Surrogate-model predictions

Q: What does ML-predicted r2SCAN+rVV10 give for Ru(10-10) [P63/mmc] on top of TiB(101) [Pnma]?
A: The work of separation W_sep is 5.2 J/m².